ML estimates for materials that may not exist.

Calculations on La$_3$Ir deposited on HfSiO$_4$ with ML-DFT (r2SCAN) (remark: a learned potential made the glass; this method failed a lab check) yield an effective metal work function of 3.70 eV.
Calculations on tetragonal TaO(VO$_4$) (P4/n) (at 300 K) with ML-DFT (r2SCAN) yield a k$_L$ (no isotope scattering) of 6.3 W/mK.
With ML-DFT (r2SCAN), we obtain for Ba and Sr on each other's sites in BaSr2CrO4F (I4/mcm) (charge: 0) a close anti-site pair energy of 0.65 eV.
Calculations on the β-Al$_{0.25}$In$_{0.25}$Ga$_{1.5}$O$_3$/β-Al$_{1.5}$In$_{0.25}$Ga$_{0.25}$O$_3$ interface, strained to β-In$_{0.5}$Ga$_{1.5}$O$_3$ (001) with an ML model of a dielectric-dependent hybrid + SOC (remark: this method failed a lab check) yield an electron barrier from β-Al$_{0.25}$In$_{0.25}$Ga$_{1.5}$O$_3$ into β-Al$_{1.5}$In$_{0.25}$Ga$_{0.25}$O$_3$ of 0.77 eV.